Predictions of a model fitted to DFT for known or invented materials (not first-principles results)

[ML-DFT-r2SCAN] trigonal La₃ScAl₂O₉ in #164, Al_Sc–Sc_Al double antisite, charge: 0: energy to exchange two nearby atoms = 0.10 eV
[ML-DFT-r2SCAN] BaGe2N2 in P42mc, Ba and Ge on each other's sites, charge: 0: energy to exchange two nearby atoms = 5.15 eV
[ML-DFT-r2SCAN] Cu2ZnSiSe4 in Pmn21, Cu and Zn on each other's sites, charge: 0: energy to exchange two nearby atoms = 0.18 eV
[ML-DFT-r2SCAN] Ir3Au2 in P-3m1, Ir and Au on each other's sites, charge: 0: energy to exchange two nearby atoms = 0.29 eV
[ML-DFT-r2SCAN] Gd2O2Se in P-3m1, Se and Gd on each other's sites, charge: 0: energy to exchange two nearby atoms = 10.02 eV
[ML-DFT-r2SCAN] orthorhombic Sc₂Mn₄Si₅ in #72, Mn_Sc–Sc_Mn double antisite, charge: 0: energy to exchange two nearby atoms = 1.77 eV
[ML-DFT-r2SCAN] rhombohedral Hf₂Al₄C₅ in #166, Al_Hf–Hf_Al double antisite, charge: 0: energy to exchange two nearby atoms = 3.07 eV
[ML-r²SCAN+U] AcVO3 in R-3c, Ac and V on each other's sites, charge: 0: energy to exchange two nearby atoms = 5.74 eV
[ML-DFT-r2SCAN] orthorhombic CrCoNi₆ in #38, Co_Ni–Ni_Co double antisite, charge: 0: energy to exchange two nearby atoms = -0.21 eV
[ML-DFT-r2SCAN] hexagonal Rb₂ThIrO₆ in #186, Th_Ir–Ir_Th double antisite, charge: 0: energy to exchange two nearby atoms = 2.31 eV
[ML-r²SCAN+rVV10] HgCd2Se3 in Cc, Hg and Cd on each other's sites, charge: 0: energy to exchange two nearby atoms = 0.05 eV
[ML-r²SCAN+U] monoclinic NiMoO₄ in #13, Mo_Ni–Ni_Mo double antisite, charge: 0: energy to exchange two nearby atoms = 3.62 eV